Estimated by a model fitted to DFT

surrogate r²SCAN+rVV10 gives a zircon-type ThSiO4(100)/zircon GdVO4(100) junction an ideal work of separation (W_sep) of 1.8 J m⁻².
surrogate r²SCAN+rVV10 predicts that a hexagonal LaGa2(0001)/orthorhombic ScGe2(010) junction has an ideal work of separation (W_sep) of 2.8 J m⁻².